Approximate values from a learned model for known or invented materials (not simulated directly):

With ML-r2SCAN, we obtain for a-Sn27.3Zn6.4Hf1.8O64.5 (remark: a learned potential made the glass) a static relative permittivity εr of 14.9.
With ML-r2SCAN, we obtain for amorphous Ge30S40Te30 (remark: a learned potential made the glass) a static relative permittivity εr of 11.8.
With ML-r2SCAN, we obtain for a-NTeH (atomic ratio N:Te:H = 35:26:39, 2.305 g/cm3) (remark: a learned potential made the glass) a static relative permittivity εr of 15.4.
With ML-r2SCAN, we obtain for amorphous Sn27Ga4Te69 (remark: a learned potential made the glass) a static relative permittivity εr of 39.0.
Calculations on a-Si–Zr–O–N (28.7 at.% Si, 6.7 at.% Zr, 51.6 at.% O and 12.9 at.% N) with ML-r2SCAN (remark: a learned potential made the glass) yield a static relative permittivity εr of 6.73.
Calculations on amorphous Si76La17Fe7 oxynitride with 12% N with ML-r2SCAN (remark: a learned potential made the glass) yield a static relative permittivity εr of 8.0.
With ML-r2SCAN, we obtain for amorphous Ta48Co42Sc10 oxynitride with 50% N (remark: a learned potential made the glass) a static relative permittivity εr of 22.8.
With ML-r2SCAN, we obtain for a-W16.6Al8.5Zr4.1O70.8 (remark: a learned potential made the glass) a static relative permittivity εr of 9.2.
Calculations on a-SiCOH (atomic ratio Si:C:O:H = 52:12:15:21, 1.943 g/cm3) with ML-r2SCAN (remark: a learned potential made the glass) yield a static relative permittivity εr of 8.6.
With ML-r2SCAN, we obtain for a-LaAlSiSe (atomic ratio La:Al:Si:Se = 33:18:32:17) (remark: a learned potential made the glass) a static relative permittivity εr of 19.8.
With ML-r2SCAN, we obtain for a-Y30.2La7K2.5Mg1.7O58.7 (remark: a learned potential made the glass) a static relative permittivity εr of 18.7.
With ML-r2SCAN, we obtain for a-Nb18.8Y8.8Al4.9O67.5 (remark: a learned potential made the glass) a static relative permittivity εr of 19.7.